Estimates, from a fitted model

For each compound: ML-estimated formation enthalpy [eV atom⁻¹]; ML-estimated bulk modulus [GPa]
Nd3Tm2Fe5O15 is -2.8, 180
RuS1.6Se0.3 is -0.69, 180
Rb3P is -0.34, 14
Sc5Bi4B is -0.79, 75
H9YbN3Cl3 is -0.9, 24
Rb2SCl6 is -1.2, 16
SrLuOsF9 is -3.2, 47
Co4Sb9 is -0.15, 110